Predictions of a model fitted to DFT for materials that may not exist:

Calculations on the (010) surface plane of Th4InN2 [Cmcm] with ML-r2SCAN yield a work function φ of 3.13 eV.

Calculations on P21/c TaON(100) on Pm-3m Ba3SnO(110) with ML-r2SCAN+rVV10 (remark: this method failed a lab check) yield a work of separation per unit area of 1.22 J/m2.

Calculations on Ca4SnSe4S [I4/m] with ML-r2SCAN yield a r2SCAN-calculated ε_inf of 6.94.

Calculations on La6PtSe2 [P-62m] with ML-r2SCAN+rVV10 yield a formation energy from the elements of -1.22 eV per atom.

With ML-r2SCAN+rVV10, we obtain for Na2IBr [I-42d] a hole effective mass mp* of 2.93 m0.

Calculations on Si (100) covered by Ca5Au3, with interfacial Li with ML-r2SCAN with HSE06 band edges (remark: this method failed a lab check) yield a barrier height ΦBn of 0.29 eV.

With ML-r2SCAN+rVV10, we obtain for a film of Ir (111) on zinc blende-structured SiC (110) (remark: this method failed a lab check) an interface separation energy of 4.02 J/m2.

Calculations on the (10-10) surface plane of MoN2 (molybdenum dinitride) [P6422] with ML-r2SCAN yield an ionization energy of 5.74 eV.

With ML-HSE06, we obtain for Cu2CoTeO6 [I212121] an optical dielectric constant of 4.54.

With ML-HSE06+SOC, we obtain for AlAs0.9375P0.0625/Al0.0625Ga0.9375As0.4375P0.5625 on In0.375Ga0.625As(001) (remark: this method failed a lab check) a band offset CBM(Al0.0625Ga0.9375As0.4375P0.5625) − CBM(AlAs0.9375P0.0625) of -0.01 eV.

Calculations on non-crystalline SiO2-La2O3-Y2O3 (molar ratio 88.9:7.2:3.9) with ML-r2SCAN (remark: a learned potential made the glass) yield an estimated energy gap including band tails of 4.59 eV.

With ML-r2SCAN, we obtain for K3LiTi11O24 [P3m1] a modulus of elasticity in shear of 45.2 GPa.

With ML-r2SCAN, we obtain for OsTa on amorphous SiO2 (remark: a learned potential made the glass; this method failed a lab check) an effective work function (EWF) of 4.11 eV.

With ML-r2SCAN, we obtain for Y3Pt12Si [P63/mmc] an estimated band-gap energy of 0.00 eV.

With ML-r2SCAN+rVV10 with HSE06 band edges, we obtain for F-43m ZnSe(100) on Fm-3m CaSe(100) a band offset VBM(ZnSe) − VBM(CaSe) of 0.34 eV.

Calculations on non-crystalline Se54As40Sb6 with ML-r2SCAN+D3 (remark: a learned potential made the glass) yield an estimated band gap Eg excluding band-tail states of 1.63 eV.

With ML-r2SCAN and r2SCAN+rVV10, we obtain for Cs2InGaF6 [P-1] an optical dielectric constant of 2.68.

Calculations on Mn3FeSe12 [P4/mmm] with ML-r2SCAN yield an estimated band-gap energy of 0.00 eV.

Calculations on La2Si2O7 (lanthanum pyrosilicate) [Pnma] with ML-r2SCAN (remark: without LO-TO splitting) yield a highest-frequency Γ mode without LO–TO splitting of 1049 cm-1.

Calculations on MgSi5C5 [P3m1] with ML-r2SCAN yield a bulk modulus K of 197 GPa.

With ML-r2SCAN with HSE06 band edges, we obtain for Si (111) covered by Hf5Si3, with interfacial P (remark: this method failed a lab check) a barrier height ΦBn of 0.41 eV.

Calculations on NbLa2Ga3 [P-3m1] with ML-r2SCAN yield an estimated band-gap energy of 0.00 eV.

With ML-r2SCAN, we obtain for CsRbRu2Pt8 [C2/m] a formation energy from the elements of -0.07 eV per atom.

With ML-HSE06+SOC, we obtain for the AlAs0.3125P0.6875/In0.5Al0.125Ga0.375P heterojunction (substrate: Al0.4375Ga0.5625As(110)) (remark: this method failed a lab check) a band offset VBM(AlAs0.3125P0.6875) − VBM(In0.5Al0.125Ga0.375P) of -0.23 eV.